ML estimates (not simulated directly):

Formula, Symmetry, Method, ΔH_f [eV/atom]
Sr₂Pd₃PtGa₄, P4̄m2, ML-r2SCAN meta-GGA, -0.79
Sr₂ZrTe₂S₂, I4/mmm, ML-r2SCAN meta-GGA, -1.91
Ga₄GeSb₂Se, I4̄2m, ML-r2SCAN+rVV10, -0.24
Mg₄Cu₂PdPt₄Au, P4/mmm, ML-r2SCAN meta-GGA, -0.61
Sr₄Zn₂WN₆, P1̄, ML-r2SCAN meta-GGA, -0.89
Sr3Cu2Ga9, Immm, ML-r2SCAN meta-GGA, -0.38
AlGa8Co6Ge7, Fm-3m, ML-r2SCAN meta-GGA, -0.07
Ta₄STi₄, I4/m, ML-r2SCAN meta-GGA, -0.33